# Properties predicted by machine learning for materials that may not exist (not calculations)

## RaNi3Ru2 (space group Imma)
ML-r²SCAN results
modulus of rigidity: 43 GPa

## Ca7O13 (space group P1)
ML-r²SCAN+U results
modulus of rigidity: 44 GPa